{"formula": "AlScLa2O6", "sg": "P21/c", "case": "substitutional P on the O site", "xc": "ML-DD-RSH-CAM", "remark": "further charges may be stable", "transition level above valence band (0/-1) [eV]": 3.81}
{"formula": "K5Sn2Se5", "sg": "P-1", "xc": "ML-r2SCAN+rVV10", "estimated band gap [eV]": 1.46}